# ML estimates for real and hypothetical materials

* Rb2Cd2O3 (P21/c, no. 14), O on the Cd site: ML-HSE06 (remark: further charges may be stable) acceptor ionization energy (1-/0) 1.40 eV
* AgCd2AlSe4 (I-42m), Ba on Al's site: ML-r2SCAN+rVV10 with HSE06 band edges (remark: further charges may be stable) acceptor ionization energy (1-/0) 0.58 eV
* BSc7O12 (I422, no. 97), Mg incorporated on the Sc sublattice: ML-HSE06 (remark: further charges may be stable) acceptor ionization energy (1-/0) 0.69 eV
* InSbSeS2 (R-3m), S vacancy: ML-r2SCAN with HSE06 band edges (remark: further charges may be stable) acceptor ionization energy (1-/0) 0.94 eV
* MgSc2Zr4O12 (P-1, no. 2), Mg monovacancy: ML-r2SCAN with HSE06 band edges (remark: further charges may be stable) acceptor ionization energy (1-/0) 1.34 eV
* GeAsSe (Pnna), N on Se's site: ML-DD-RSH-CAM (remark: further charges may be stable) acceptor ionization energy (1-/0) 0.95 eV
* LiBaLuS3 (C2/m, no. 12), Fe incorporated on the Li sublattice: ML-r2SCAN with HSE06 band edges (remark: further charges may be stable) acceptor ionization energy (1-/0) 2.79 eV
* Ca2Mg2PaNbN6 (C2/m), Mg on Nb's site: ML-r2SCAN with HSE06 band edges (remark: further charges may be stable) acceptor ionization energy (1-/0) 0.08 eV
* NaSi2As3 (Cc, no. 9), As on the Si site: ML-r2SCAN+rVV10 with HSE06 band edges (remark: further charges may be stable) acceptor ionization energy (1-/0) 0.75 eV
* Na2MgF4 (Pbam, no. 55), Gd incorporated on the Na sublattice: ML-DD-RSH-CAM (remark: further charges may be stable; 4f levels left out) acceptor ionization energy (1-/0) 9.34 eV
* beta-SiBr4, Sn incorporated on the Si sublattice: ML-r2SCAN+rVV10 with HSE06 band edges (remark: further charges may be stable) acceptor ionization energy (1-/0) 3.96 eV
* NaBe4P3 (Cmcm, no. 63), Be on the P site: ML-HSE06 (remark: further charges may be stable) acceptor ionization energy (1-/0) 0.87 eV